crystal  theory  remark  result
interface of InAs$_{0.375}$P$_{0.3125}$Sb$_{0.3125}$ with GaAs$_{1-x}$Sb$_{x}$ (x = 0.1875) on InP(110)  ML-HSE06+SOC  this method failed a lab check  conduction band discontinuity ΔE$_{c}$ (positive if higher in GaAs$_{0.8125}$Sb$_{0.1875}$) -0.04 eV
Si0.21875Ge0.78125/Si0.25Ge0.75 on Si(001)  ML-HSE06+SOC  this method failed a lab check  conduction band discontinuity ΔE$_{c}$ (positive if higher in Si$_{0.25}$Ge$_{0.75}$) -0.01 eV
GaSb/In0.375Ga0.625As0.3125Sb0.6875 on GaSb(001)  ML-HSE06+SOC  this method failed a lab check  conduction band discontinuity ΔE$_{c}$ (positive if higher in In$_{0.375}$Ga$_{0.625}$As$_{0.3125}$Sb$_{0.6875}$) -0.41 eV
interface of Al$_{0.75}$Ga$_{0.25}$As$_{0.25}$Sb$_{0.75}$ with In$_{x}$Ga$_{1-x}$Sb (x = 0.5) on InAs(110)  ML-HSE06+SOC  this method failed a lab check  conduction band discontinuity ΔE$_{c}$ (positive if higher in In$_{0.5}$Ga$_{0.5}$Sb) -0.42 eV
interface of Cd$_{x}$Mg$_{1-x}$Se (x = 0.8125) with GaSb on In$_{0.75}$Al$_{0.25}$P$_{0.9375}$Sb$_{0.0625}$(110)  ML-HSE06+SOC  this method failed a lab check  conduction band discontinuity ΔE$_{c}$ (positive if higher in GaSb) 0.53 eV
interface of GaAs with Al$_{0.9375}$Ga$_{0.0625}$As$_{0.75}$P$_{0.25}$ on GaAs$_{0.75}$Sb$_{0.25}$(110)  ML-HSE06+SOC  this method failed a lab check  conduction band discontinuity ΔE$_{c}$ (positive if higher in Al$_{0.9375}$Ga$_{0.0625}$As$_{0.75}$P$_{0.25}$) 0.35 eV
interface of Hg$_{x}$Cd$_{1-x}$S (x = 0.1875) with ZnSe on InAs(001)  ML-HSE06+SOC  this method failed a lab check  conduction band discontinuity ΔE$_{c}$ (positive if higher in ZnSe) 0.66 eV
InAs/In0.125Al0.3125Ga0.5625As0.1875Sb0.8125 on In0.8125Al0.1875As(001)  ML-HSE06+SOC  this method failed a lab check  conduction band discontinuity ΔE$_{c}$ (positive if higher in In$_{0.125}$Al$_{0.3125}$Ga$_{0.5625}$As$_{0.1875}$Sb$_{0.8125}$) 1.04 eV
AlAs0.75P0.25/Ge0.9375Sn0.0625 on GaAs(001)  ML-HSE06+SOC  this method failed a lab check  conduction band discontinuity ΔE$_{c}$ (positive if higher in Ge$_{0.9375}$Sn$_{0.0625}$) 0.08 eV
interface of Si$_{1-x}$Ge$_{x}$ (x = 0.875) with ZnS$_{0.5625}$Se$_{0.1875}$Te$_{0.25}$ on GaAs(001)  ML-HSE06+SOC  this method failed a lab check  conduction band discontinuity ΔE$_{c}$ (positive if higher in ZnS$_{0.5625}$Se$_{0.1875}$Te$_{0.25}$) 0.12 eV
interface of ZnSe with In$_{x}$Ga$_{1-x}$As (x = 0.125) on GaSb(110)  ML-HSE06+SOC  this method failed a lab check  conduction band discontinuity ΔE$_{c}$ (positive if higher in In$_{0.125}$Ga$_{0.875}$As) -0.48 eV
In0.0625Ga0.9375N/Mg0.375Zn0.625O on GaN(0001)  ML-HSE06+SOC  this method failed a lab check  conduction band discontinuity ΔE$_{c}$ (positive if higher in Mg$_{0.375}$Zn$_{0.625}$O) 0.33 eV
interface of In$_{x}$Ga$_{1-x}$As (x = 0.9375) with Al$_{x}$Ga$_{1-x}$Sb (x = 0.9375) on InP(001)  ML-HSE06+SOC  this method failed a lab check  conduction band discontinuity ΔE$_{c}$ (positive if higher in Al$_{0.9375}$Ga$_{0.0625}$Sb) 1.04 eV
interface of ZnSe$_{1-x}$Te$_{x}$ (x = 0.25) with Ge on Si(001)  ML-HSE06+SOC  this method failed a lab check  conduction band discontinuity ΔE$_{c}$ (positive if higher in Ge) -0.01 eV
In0.0625Al0.5Ga0.4375N/Mg0.1875Zn0.8125O on ZnO(0001)  ML-HSE06+SOC  this method failed a lab check  conduction band discontinuity ΔE$_{c}$ (positive if higher in Mg$_{0.1875}$Zn$_{0.8125}$O) -0.48 eV
interface of In$_{0.0625}$Al$_{0.125}$Ga$_{0.8125}$As$_{0.875}$Sb$_{0.125}$ with In$_{0.625}$Al$_{0.3125}$Ga$_{0.0625}$P on In$_{0.1875}$Al$_{0.8125}$As(001)  ML-HSE06+SOC  this method failed a lab check  conduction band discontinuity ΔE$_{c}$ (positive if higher in In$_{0.625}$Al$_{0.3125}$Ga$_{0.0625}$P) 0.34 eV